Rough figures, taken from calculations and perturbed at random.

As for nitrogen substituting for oxygen next to nitrogen substituting for oxygen (NO–NO) in beta-Ga2O3 (C2/m), the metastable E(-2/-1) - E_VBM with approximate DFT-HSE06 comes out at 2.92 eV.
The approximate DFT-HSE06 result for the pair binding energy for n-type limit, EF = Ec (> 0 is attractive) of fluorine substituting for oxygen next to an oxygen vacancy defect (FO–VO) in cassiterite (SnO2) is 0.39 eV.
Based on approximate DFT-r2SCAN, the upper limit on E_mig for 3D diffusion for interstitial sodium (Na_{i}) diffusion in ordered In0.5Ga0.5As (P-4m2, ordered zinc-blende, q = +1) is estimated at 1.0 eV.
At the approximate DFT-r2SCAN level, the dopant segregation energy (interface minus Si bulk) for interstitial O at the Ge/Si(110) interface (1.59 x 10^14 cm^-2) is -0.1 eV.
For O in place of As or P at the interface of In0.5Ga0.5P on GaAs(001) (1.56×10¹⁴ per cm²), the bulk-to-interface segregation energy ΔE_seg (GaAs bulk reference) at the approximate DFT-HSE06 level of theory is about -0.47 eV.
As for Se in place of Ge or Si at the interface of Ge on Si(111) (1.95×10¹⁴ per cm²), the dopant segregation energy (interface minus Ge bulk) with approximate DFT-r2SCAN comes out at about -0.15 eV.
Density functional theory with approximate DFT-HSE06 puts the pair binding energy for neutral defects (> 0 is attractive) for a vacancy of O next to a vacancy of O in cubic Y2O3 (Ia-3) at -0.37 eV.
Applied to the BP(110)–Cu(111) interface, approximate r²SCAN+rVV10 with HSE06 band edges gives the n-type SBH as 1.61 eV.
The approximate DFT-HSE06 result for the energy with respect to the main interfacial site when replacing arsenic in the first atomic layer of In0.25Ga0.75As of Te in place of As at the interface of In0.25Ga0.75As on GaAs(001) (1.56×10¹⁴ per cm²) is about 0.0 eV.
Here the dopant segregation energy (interface minus Ge bulk) for Br as an interstitial at the interface of Ge on Si(110) (0.8×10¹⁴ per cm²) (remark: another sort of site lies lower) is given by approximate DFT-r2SCAN as about 0.06 eV.
[approximate r²SCAN+rVV10 with HSE06 band edges] The n-type SBH for Immm Ti3B4(001) on P-4m2 InGaSb2(100) [zincblende (110)] (remark: this method failed a lab check: a barrier's change between two metals on one substrate) is 0.12 eV.
In the case of gallium substituting for aluminum next to an oxygen interstitial (Ga_{Al}–O_{i}) in α-Al2O3 (R-3c), the pair binding energy for neutral defects (> 0 is attractive) from approximate DFT-HSE06 is -0.3 eV.
Evaluating the ΔE_seg per defect for a Σ5(310) grain boundary in Mo with its tight atom taken out, in a 2-fold cell with approximate DFT-r2SCAN gives -1.16 eV.
If you need the max. ETS over solute jumps for the chromium–vacancy pair moving on the ruthenium sublattice in Ru, approximate DFT-r2SCAN gives about 1.34 eV.
The approximate DFT-HSE06 data give the metastable E_CBM - E(+1/+2) for magnesium substituting for hafnium next to sulfur substituting for oxygen (MgHf–SO) in monoclinic HfO2 as 2.5 eV.
If approximate DFT-HSE06 is used for aluminum substituting for indium next to molybdenum substituting for indium (AlIn–MoIn) in bixbyite In2O3 (Ia-3), the resulting pair binding energy for EF = Ev + Eg/2 (> 0 is attractive) is about -0.21 eV.
